Machine-learning estimates, not calculations

[ML-r2SCAN+rVV10] R-3m PtCoO2(0001) on P63/mmc Zr(10-10): work of interfacial separation = 6.77 J m⁻²
[ML-r2SCAN+rVV10] Fm-3m Yb(111) on Cmce Ga(001): work of interfacial separation = 2.02 J m⁻²